To the reader: each result here is what a machine-learned model estimates the named functional would give, not a calculation or measurement. Some random noise has been added.

The ML-HSE number for the binding energy (positive if they attract) (between neutral defects) of As on O's site next to Br on O's site in wurtzite ZnO (P63mc) is 1.68 eV.
For an interstitial carbon atom bound to a dopant-vacancy complex of composition Zn4V in Si-I, the neutral-interstitial binding energy expected from ML-HSE is 3.3 eV.
For the defect in diamond cubic silicon made by adding the copper interstitial to the vacancy-dopant cluster ZnV, the attachment energy (one extra neutral interstitial joining a neutral cluster, positive if bound) at the ML-HSE level of theory is 3.30 eV.
Note that the ML-r2SCAN+rVV10 work of adhesion (energy per area to part the interface into relaxed surfaces, leaving the impurity where the energy is lower) for an interface holding chlorine at 5.8 atoms per nm² between Na (110) and TiO2-ended SrTiO3 (001) (remark: this method failed a lab check: a work of adhesion's change between two substrates) is about 1.78 J m-2.
At the ML-r²SCAN level, the segregation energy (energy change on moving the dopant from inside the semiconductor to its most stable interface site) for a substitutional sulfur atom where Pd meets SiGe (110) (remark: an idealized interface) is about -2.2 eV.
For a system consisting of the Au<sub>i</sub>–F<sub>Si</sub> complex in silicon-I, the ML-HSE association energy (neutral defects, energy released on pairing) is about 3.2 eV.
Estimated impurity-modified work of separation for Sr-ended SrMoO3 (001) coated with Cu (111), with fluorine at an areal density of 5.1 nm^-2 at the boundary (remark: not checked against measurements) (ML-r²SCAN): 0.29 J m-2.
The entry for the Sb–Fe complex (Sb_As–Fe_i) in CuAu-I ordered In0.5Ga0.5As (P-4m2, modeled as an ordered alloy) records the ML-HSE binding energy (positive if they attract) (between neutral defects) as 0.66 eV.
